Machine-learning estimates for known or invented materials (not first-principles results)

With ML-r²SCAN+U, we obtain for the (331) surface of CuF2 (space group Fm-3m) (from the bulk band edges) an ionization energy of 7.82 eV. Calculations on triclinic NiTiO3 (1 1 -2) (space group P-1) (from the bulk band edges) with ML-hybrid DFT (HSE06) yield an ionization energy of 7.63 eV. Calculations on the (010) surface of CoGa3Si2O10 (space group P21212) (from the bulk band edges) with ML-DFT (r2SCAN) yield an ionization energy of 8.32 eV. Calculations on orthorhombic ordered SrTe0.75Se0.25 (0 1 0) (space group Pmn2_1) (from the bulk band edges) with ML-hybrid DFT (HSE06) yield an ionization energy of 4.93 eV.